# Output of a DFT surrogate for real and hypothetical materials

With ML-r²SCAN, we obtain for Co₂CrNZn (P4/mmm, No. 123) a bulk modulus of 191 GPa.
Calculations on the GaAs/AlGaP (Al content 50%) interface (substrate: GaAs(001)) with ML-HSE06 + spin-orbit coupling (remark: this method failed a lab check) yield a conduction band lineup (Al₀.₅Ga₀.₅P measured from GaAs) of -0.11 eV.
With ML-r2SCAN with HSE06 band edges, we obtain for Ni on the Al site (Ni_Al) in aluminum arsenide (F4̄3m, No. 216) (remark: further charges may be stable) a (+/0) thermodynamic transition level above the valence band edge of 0.27 eV.
Calculations on a (001) slab of strontium metasilicate (P2₁2₁2₁, No. 19) with an ML model of the study of adsorption in HSE06 (starting from r2SCAN's structures) yield a ΔE_ads(OH) at the HSE06 level of 2.06 eV.
Calculations on Ni₁₀O₁₆Si₃ (R3̄m, No. 166) with ML-HSE06 yield an estimated bandgap energy of 4.59 eV.
With ML-r2SCAN+rVV10 with HSE06 band edges, we obtain for monolayer antimonene on Ru(10-11) (remark: this method failed a lab check) an n-SBH of 0.95 eV.
Calculations on BiF₅Mg (P6̄, No. 174) with ML-r²SCAN yield an effective mass (holes) of 4.1 m₀.
Calculations on a native Se interstitial (Seᵢ) in CuScSe₂ (I4̄2d, No. 122) with ML-r2SCAN+rVV10 with HSE06 band edges (remark: further charges may be stable) yield a (+/0) thermodynamic transition level above the valence band edge of 0.19 eV.
Calculations on CaCo₂O₉P₂ (Pnma, No. 62) with ML-r2SCAN+U (remark: without LO-TO splitting) yield a highest phonon wavenumber at q = 0 (without LO–TO splitting) of 1190 1/cm.
With ML-r2SCAN with HSE06's shift, we obtain for amorphous Ge25As9Se66 (remark: a learned potential made the glass; this method failed a lab check) an estimated Tauc bandgap E_g of 1.67 eV.
Calculations on Fm-3m AgCl(100) on I4/mmm WSi2(110) with ML-r2SCAN+rVV10 (remark: this method failed a lab check) yield an interface separation energy of 1.37 J/m^2.
With ML-PBEsol, we obtain for Cr2OsRh (Fm-3m) a bulk modulus of 278 GPa.
Calculations on Y5Sc2Ga5N12 (Pbcn) with ML-r²SCAN yield a bulk modulus of 165 GPa.
With ML-r2SCAN+rVV10, we obtain for a film of Mo₃Ge(100) (Pm3̄n) on AlN(101̄0) (P6₃mc) (remark: this method failed a lab check) an interface separation energy of 2.76 J/m^2.
Calculations on a film of Fe(110) on Sr-terminated SrZrO₃(010) with ML-r2SCAN+rVV10 (remark: this method failed a lab check) yield a work of interfacial separation per unit area of 1.25 J/m^2.
Calculations on I4/mcm Mo5Si3(100) on Fm-3m LaN(100) with ML-r2SCAN+rVV10 with HSE06 band edges (remark: this method failed a lab check) yield an n-SBH of -0.44 eV.